Neither calculated nor measured, every value below is a machine-learned model's estimate of what the named method would find. Some random noise has been added.

Method: surrogate HSE06; property: E$_{bind}$ for neutral pair from neutral constituents (energy cost of separating the pair); structure: the (Ta$_\text{i}$ + Ti$_\text{i}$) complex in Si; value: 1.2 eV.
For the (As_Si + Mn_i) complex in diamond cubic silicon, we find the surrogate HSE06 Eb (energy released on pairing) for neutral pair from neutral constituents to be 0.4 eV.
Turning to a vacancy whose nearest neighbours include two N and one Al in diamond cubic Si (Fd3̄m, no. 227), the surrogate HSE06 overall cluster binding energy (all species neutral, positive when more stable than the fully separated parts) amounts to 5.97 eV.
Using surrogate HSE06, we find that the association energy for neutral pair from neutral constituents (energy cost of separating the pair) for a defect pair of interstitial H and interstitial Ru in diamond-cubic germanium is 2.1 eV.
According to surrogate HSE06, the binding energy (positive if they attract) (between neutral defects) for the O_i-S_i associate in Si equals 0.41 eV.
The value we adopt for the surrogate HSE06 binding energy (positive if they attract) (between neutral defects) of a substitutional N impurity at the Ge site paired with Cr at an interstitial site in zinc-blende Si0.5Ge0.5 (chemically ordered alloy) is 2.51 eV.
Evaluating the pair binding energy (neutral defects, energy released on pairing) for the C<sub>i</sub>–Zr<sub>i</sub> center in zincblende SiGe (alloy with ordered site occupancy) with surrogate HSE06 gives 1.50 eV.
In this work, the pairing energy for neutral pair from neutral constituents (isolated defects minus complex) for a F–O defect pair (F(Si)–Oᵢ) in zinc-blende Si₀.₅Ge₀.₅ (F4̄3m, modeled as an ordered alloy) at the surrogate HSE06 level is about 1.3 eV.
Within the surrogate HSE06 approximation, the binding energy (positive if they attract) (between neutral defects) for the Ag interstitial neighboring substitutional Si in α-Ge takes the value 0.0 eV.
Within the surrogate HSE06 approximation, the complex binding energy (isolated defects minus complex) for neutral defects for a substitutional phosphorus impurity at the germanium site adjacent to an interstitial vanadium atom in zinc-blende Si0.5Ge0.5 (an ordered alloy) takes the value 0.7 eV.
Evaluating the binding energy (positive if they attract) (between neutral defects) for substitutional Zr paired with a vanadium interstitial defect in diamond cubic elemental silicon with surrogate HSE06 gives 1.1 eV.
Question: For the Mn interstitial adjacent to the Pd interstitial in diamond-cubic Ge (Fd-3m), what is the binding energy of the complex (neutral defects, positive means attraction) in surrogate HSE06? Answer: 1.1 eV.
For the binding energy Eb (isolated defects minus complex) for neutral defects of B on Si's site next to interstitial Hf in zinc-blende SiGe (F-43m, an ordered alloy), surrogate HSE06 yields about 1.92 eV.
Using surrogate HSE06, we find that the E_bind (neutral defects, positive = bound) for the phosphorus-cadmium pair (P_{Si}–Cd_{Ge}) in zincblende Si₀.₅Ge₀.₅ (compositionally ordered alloy) is 1.7 eV.
Property: binding energy of the complex for neutral defects (positive if bound); system: S on Ge's site next to W on Si's site in zinc-blende SiGe (F-43m, an ordered alloy); surrogate HSE06 value: 2.2 eV.
